ML-r²SCAN predicts that La2 O5 Ti1 (space group R3m, #160) has a predicted band gap of 3.69 eV.
ML-r²SCAN with HSE06 band edges gives potassium replacing barium in Ag1 Ba1 F1 Se1 (space group P4/nmm, #129) (remark: further charges may be stable) a transition level above valence band (0/-1) of 0.06 eV.
ML-r²SCAN gives Be3 Cu1 Pd5 (space group I4mm, #107) a predicted band gap of 0.00 eV.
ML-r²SCAN gives Ga6 Mg18 Rh2 V1 (space group P-62m, #189) an energy of formation of -0.20 eV/atom.
ML-r²SCAN predicts that Mg2 O4 Zr1 (space group C2/m, #12) (300 K) has an isotopically pure lattice thermal conductivity of 13.2 W/(m K).
ML-r²SCAN+rVV10 gives amorphous W72Al18Ge10 oxide (remark: a learned potential made the glass) a formation energy of -2.31 eV/atom.
ML-r²SCAN+rVV10 with HSE06 band edges predicts that monolayer SnS on IrTe2 (remark: this method failed a lab check) has an electron barrier of 1.52 eV.
ML-r²SCAN+rVV10 gives Ge2 Mn1 P1 Se6 (space group R3, #146) a bulk modulus of 28.8 GPa.